Machine-learning estimates, not calculations

With ML-estimated r²SCAN+rVV10, we obtain for P6/mmm HfB2(0001) on I4/mmm MoSi2(101) a work of separation (WoS) of 4.54 J m⁻².
Calculations on the CaMgC2O6 (10-11)/ZnPtF6 (01-12) interface with ML-estimated r²SCAN+rVV10 yield a work of separation (WoS) of 0.73 J m⁻².
With ML-estimated r²SCAN+rVV10, we obtain for P-3m1 HfSe2(0001) on Fm-3m Li2O(111) a work of separation (WoS) of 0.38 J m⁻².
With ML-estimated r²SCAN+rVV10, we obtain for P-31c Ti6O(0001) on Pnma Ni3B(010) a work of separation (WoS) of 5.8 J m⁻².
With ML-estimated r²SCAN+rVV10, we obtain for the KMgF3 (110)/BaCeO3 (001) interface a work of separation (WoS) of 0.89 J m⁻².
Calculations on the NaBr (100)/AgBr (111) interface with ML-estimated r²SCAN+rVV10 yield a work of separation (WoS) of 0.34 J m⁻².
With ML-estimated r²SCAN+rVV10, we obtain for Imma Zn2SnO4(100) [spinel (110)] on F-43m CdSe(110) a work of separation (WoS) of 1 J m⁻².
With ML-estimated r²SCAN+rVV10, we obtain for the RuAl (100)/V3Si (100) interface a work of separation (WoS) of 6.12 J m⁻².
Calculations on the ZrS (001)/Y2BiO2 (001) interface with ML-estimated r²SCAN+rVV10 yield a work of separation (WoS) of 1.64 J m⁻².
With ML-estimated r²SCAN+rVV10, we obtain for the ZrMo2 (110)/LaTaO4 (001) interface (remark: this method failed a lab check: work of separation) a work of separation (WoS) of 2.2 J m⁻².
Calculations on the TaAs (001)/Mo2C (111) interface with ML-estimated r²SCAN+rVV10 yield a work of separation (WoS) of 4.55 J m⁻².
With ML-estimated r²SCAN+rVV10, we obtain for the AlTi4N3 (0001)/Bi2O2Te (101) interface (remark: this method failed a lab check: work of separation) a work of separation (WoS) of 3.99 J m⁻².